Estimates, from a fitted model

Take the ML-estimated formation energy of Sr3P2 to be -1.20 eV per atom.
The tabulated ML-estimated formation enthalpy of InNaF$_{4}$ is -2.9 eV/atom.